Surrogate-model predictions

Task: estimate the ML-r²SCAN+rVV10 result for a rhombohedral La$_{4}$Ti$_{3}$O$_{12}$(01-12)/trirutile MgSb$_{2}$O$_{6}$(001) junction.
Answer: work of separation 1.82 J/m2

Q: What does ML-r²SCAN+rVV10 give for a kagome CoSn(20-21)/cubic PdCu$_{3}$(110) junction?
A: The work of separation is 2.66 J/m2.

Q: What does ML-r²SCAN+rVV10 give for an orthorhombic Cr$_{3}$C$_{2}$(001)/tetragonal W$_{2}$B(001) junction?
A: The work of separation is 6.48 J/m2.

Task: estimate the ML-r²SCAN+rVV10 result for a tetragonal ZrAl$_{3}$(001)/TiSi$_{2}$(001) [Fddd] junction.
Answer: work of separation 2.92 J/m2

Task: estimate the ML-r²SCAN+rVV10 result for a tetragonal ZrH$_{2}$(112)/tetragonal TiAl(110) junction.
Answer: work of separation 2.38 J/m2

Q: What does ML-r²SCAN+rVV10 give for Cmcm BaPd(010) on Pm-3m CuAu3(100)?
A: The work of separation is 1.94 J/m2.

Q: What does ML-r²SCAN+rVV10 give for a tetragonal ZrSiSe(001)/L10 MnPt(001) junction?
A: The work of separation is 1.56 J/m2.

Task: estimate the ML-r²SCAN+rVV10 result for a tetragonal TiAl$_{3}$(112)/cubic Cu$_{3}$VS$_{4}$(110) junction (remark: this method failed a lab check: work of separation).
Answer: work of separation 1.39 J/m2

Task: estimate the ML-r²SCAN+rVV10 result for Mo-terminated cubic perovskite-structured SrMoO$_{3}$(001) with a K(110) overlayer (remark: this method has passed no lab check, and failed one on pairs that react).
Answer: work of separation 0.79 J/m2

Task: estimate the ML-r²SCAN+rVV10 result for P-6m2 WN(0001) on P-31m Ta2N(0001).
Answer: work of separation 6.76 J/m2

Task: estimate the ML-r²SCAN+rVV10 result for a fcc Pb(111)/β-WP$_{2}$(010) junction.
Answer: work of separation 1.09 J/m2

Task: estimate the ML-r²SCAN+rVV10 result for P-3m1 Sc2C(10-10) on P63/mmc Sr(0001).
Answer: work of separation 1.14 J/m2

Task: estimate the ML-r²SCAN+rVV10 result for a cubic Fe(110)/hexagonal AgCoO$_{2}$(0001) junction (remark: this method failed a lab check: work of separation).
Answer: work of separation 2.54 J/m2

Q: What does ML-r²SCAN+rVV10 give for a hexagonal K$_{3}$P(10-10)/trigonal SiO$_{2}$(10-10) junction?
A: The work of separation is 1.72 J/m2.

Task: estimate the ML-r²SCAN+rVV10 result for Pm-3m TiRu(111) on Fm-3m Pt(111).
Answer: work of separation 5.3 J/m2

Q: What does ML-r²SCAN+rVV10 give for a bcc W(110)/cubic CsH(100) junction (remark: this method failed a lab check: work of separation)?
A: The work of separation is 0.98 J/m2.